{"formula": "RbCeTeS", "sg": "R3m, No. 160", "xc": "ML-r2SCAN+rVV10 shifted to the HSE06 gap", "n(E ⊥ c) at 589 nm": 2.33}
{"formula": "Fr2AmCl6", "sg": "I4/mmm, No. 139", "xc": "ML-r2SCAN+rVV10 shifted to the HSE06 gap", "n(E ⊥ c) at 589 nm": 1.97}